Rough figures, taken from calculations and perturbed at random

Calculations on S hopping between interstitial positions in corundum Al₂O₃ (R-3c, No. 167) (2+ charge state) with approximate r²SCAN yield a 3D migration energy barrier E_m of 2.24 eV. With approximate HSE06, we obtain for a Fe-on-Ga substitution next to a C-on-Ga substitution in GaN a donor ionization energy (0/+) of 1.26 eV.